Estimates for ideal, clean interfaces

crystal; method; interface separation energy [J m-2]
Dy2O3(110)/Y2O3(110); ML-r²SCAN+rVV10; 2.8
HfB12(111)/TiTc(111); ML-r²SCAN+rVV10; 5.8